hexagonal MoSeS (molybdenum sulfide selenide) (space group P63mc, hexagonal), Co_Mo defect, at the allowed chemical potentials that minimize its formation energy; ML-r2SCAN+rVV10 with HSE06 band edges (remark: further charges may be stable); E_form (E_F at midgap): 2.5 eV
cubic Ag3Sn3Si2P6(110) slab (space group I-43m, cubic); ML-r2SCAN+rVV10; ionization potential (IP): 5.1 eV
orthorhombic Sc-Rh-Sn compound Sc5Rh6Sn(001) slab (space group Immm, orthorhombic); ML-r²SCAN; specific surface energy: 1.6 J/m^2
interface between Cd(0001) and fluorite-structured BaF2(110); ML-r2SCAN+rVV10 with HSE06 band edges; Schottky barrier to the conduction band: 3.5 eV